## I-42d CuGaS2 (101) covered by Pmc21 ScAlN2 (100) [wurtzite (11-20)]
ML-r2SCAN+rVV10 with HSE06 band edges results
VBO (ScAlN2 − CuGaS2): -0.6 eV

## CdCoGe2Pb4O8 (Fmm2)
ML-r2SCAN+rVV10 results
effective mass of a hole (m*h): 2.7 m0

## CaNiSi2 (Cmcm), (001) slab
ML-RPBE results
energy of oxygen adsorption with the revised Perdew–Burke–Ernzerhof (RPBE) functional: -1.5 eV

## film of a-Hf0.9Sc0.1O1.95 on 4H-SiC
ML-r2SCAN with hybrid band edges results
remark: a learned potential made the glass; this method failed a lab check
conduction band discontinuity (Hf0.9Sc0.1O1.95 relative to 4H-SiC): 0.9 eV

## amorphous Si0.66Al0.2B0.14O1.83
ML-r2SCAN+rVV10 results
remark: a learned potential made the glass
formation energy relative to the pure elements: -2.9 eV/atom

## YNbS4 (P2/c)
ML-r2SCAN results
remark: without LO-TO splitting
ω_max(Γ): 413 1/cm

## BaY2MgO5 (Immm)
ML-GW (G₀W₀@HSE06) results
estimated bandgap energy: 5.6 eV

## interface between Ni3Sr and a-HfO2
ML-r2SCAN results
remark: a learned potential made the glass
ideal work of separation with unrelaxed surfaces: 2.3 J m-2

## B2SeS2 (P21/c), at 300 K
ML-r2SCAN+rVV10 results
isotopically pure κph: 8 W/(m·K)

## amorphous Fe0.9Hf0.05B0.05
ML-r2SCAN results
remark: a learned potential made the glass; the modulus is about 15% above a fully relaxed glass's
elastic modulus (E): 143 GPa

## Sr3Al9SbO18 (Ibam)
ML-r2SCAN results
formation energy per atom: -3.2 eV/atom

## K6OI4 (R-3c), (12-32) slab
ML-r2SCAN results
γ_surf: 0.2 J m-2

## BaInSi (P-42m)
ML-r2SCAN results
B0: 40 GPa

## GdY2Ga4Cu4 (Fd-3m)
ML-PBEsol results
room-temperature resistivity: 44 μΩ·cm

## CuZn3InS5 (P1)
ML-HSE06 results
high-frequency dielectric constant: 5.6

## amorphous Fe0.74Sc0.09Si0.17
ML-r2SCAN results
remark: a learned potential made the glass
formation energy relative to the pure elements: -0.1 eV/atom